Output of a DFT surrogate for materials that may not exist

NaSbO3/PbZrO3 heterojunction, coherently strained to (001)-oriented SrTiO3 by an ML model of a dielectric-dependent hybrid+SOC (remark: this method failed a lab check) → conduction band offset (PbZrO3 relative to NaSbO3) 1.6 eV
InSc4SiN2 (P-6m2) by ML-r2SCAN → room-temperature resistivity 24 micro-ohm cm
Sc3TeS6 (P21/m), (310) face by ML-LDA → WF 5.5 eV
MnReB2O6 (R-3), (0001) face, from the bulk band edges by ML-r²SCAN+U → ionisation energy 4.3 eV
InCuF6 (R-3) by ML-r2SCAN → B0 37 GPa
TcPb2F8 (C2/m), (11-1) face by ML-r2SCAN → specific surface energy 0.3 J/m²
RuTaBrF9 (P1) by ML-HSE06 → electronic part of the relative permittivity (εel) 2.6
GaBO2Te (Cmc21), neutral Vac_Ga center, Ga-rich by ML-r2SCAN → E_form 3.9 eV